Machine-learning estimates, not calculations

1. monoclinic Ga2Se3(010) on top of monoclinic Zn3Mo2O9(001): estimated r2SCAN+rVV10 work of separation (WoS) 0.46 J/m^2
2. tetragonal ZnGeAs2(100) on top of cubic Cu3NbSe4(100): estimated r2SCAN+rVV10 work of separation (WoS) 0.62 J/m^2
3. hexagonal VB2(10-11) on top of rhombohedral PtTe(0001): estimated r2SCAN+rVV10 work of separation (WoS) 0.97 J/m^2
4. Fm-3m Au(110) on P-3m1 MgBr2(0001): estimated r2SCAN+rVV10 (remark: this method failed a lab check: work of separation) work of separation (WoS) 0.37 J/m^2
5. orthorhombic FeB(210) on top of monoclinic Ca3WO6(001): estimated r2SCAN+rVV10 (remark: this method failed a lab check: work of separation) work of separation (WoS) 1.5 J/m^2
6. hexagonal NbSi2(10-11) on top of tetragonal CdAs2(100): estimated r2SCAN+rVV10 (remark: this method failed a lab check: work of separation) work of separation (WoS) 1.72 J/m^2
7. cubic NbIr3(110) on top of orthorhombic YF3(010): estimated r2SCAN+rVV10 (remark: this method failed a lab check: work of separation) work of separation (WoS) 0.72 J/m^2
8. Pm-3n V3Sb(111) on Pmn21 WTe2(001): estimated r2SCAN+rVV10 work of separation (WoS) 1.85 J/m^2